Surrogate-model predictions

Calculations on LuIr$_{2}$(100) on a NiSi(001) substrate with ML-predicted r²SCAN+rVV10 yield an interfacial work of separation of 4.59 J m⁻².

Calculations on ScS(100) on a V$_{3}$Sn(100) substrate with ML-predicted r²SCAN+rVV10 yield an interfacial work of separation of 1.74 J m⁻².

Calculations on P42/nmc Nb4O5(101) on R-3m NaYS2(0001) with ML-predicted r²SCAN+rVV10 (remark: this method failed a lab check: work of separation) yield an interfacial work of separation of 1.26 J m⁻².

Calculations on Pt$_{2}$Te$_{3}$(0001) on a TaB$_{2}$(0001) substrate with ML-predicted r²SCAN+rVV10 yield an interfacial work of separation of 1.95 J m⁻².

With ML-predicted r²SCAN+rVV10, we obtain for TbTe(100) on a LaPt$_{2}$(100) substrate an interfacial work of separation of 1.57 J m⁻².

Calculations on TaB(010) on a KErTe$_{2}$(0001) substrate with ML-predicted r²SCAN+rVV10 (remark: this method failed a lab check: work of separation) yield an interfacial work of separation of 0.54 J m⁻².

Calculations on hexagonal CdSe(11-20) on a Nd$_{2}$O$_{3}$(01-11) substrate with ML-predicted r²SCAN+rVV10 yield an interfacial work of separation of 0.55 J m⁻².

With ML-predicted r²SCAN+rVV10, we obtain for SrMg(110) on a Lu$_{2}$WO$_{6}$(001) substrate (remark: this method failed a lab check: work of separation) an interfacial work of separation of 1.67 J m⁻².

Calculations on Pm-3m Ni3Si(111) on Fm-3m CdO(100) with ML-predicted r²SCAN+rVV10 (remark: this method failed a lab check: work of separation) yield an interfacial work of separation of 1.59 J m⁻².

Calculations on YB$_{2}$(10-10) on a CeO$_{2}$(110) substrate with ML-predicted r²SCAN+rVV10 (remark: this method failed a lab check: work of separation) yield an interfacial work of separation of 3.57 J m⁻².

With ML-predicted r²SCAN+rVV10, we obtain for the Cr(110)/WC-ended ζ-Fe2N-structured W$_{2}$C(110) interface (remark: this method has passed no lab check, and failed one on pairs that react) an interfacial work of separation of 4.47 J m⁻².

Calculations on HfW$_{2}$(110) on a CuBS$_{2}$(101) substrate with ML-predicted r²SCAN+rVV10 (remark: this method failed a lab check: work of separation) yield an interfacial work of separation of 3.22 J m⁻².

Calculations on SnF$_{4}$(001) on an In$_{4}$Se$_{3}$(010) substrate with ML-predicted r²SCAN+rVV10 yield an interfacial work of separation of 0.26 J m⁻².

With ML-predicted r²SCAN+rVV10, we obtain for LaGa$_{2}$(10-12) on a Mg$_{3}$NF$_{3}$(100) substrate (remark: this method failed a lab check: work of separation) an interfacial work of separation of 1.08 J m⁻².

With ML-predicted r²SCAN+rVV10, we obtain for Gd$_{2}$BiO$_{2}$(101) on a Fe$_{4}$N(100) substrate an interfacial work of separation of 2.37 J m⁻².

With ML-predicted r²SCAN+rVV10, we obtain for PdHg(101) on a TbHg(110) substrate an interfacial work of separation of 2.21 J m⁻².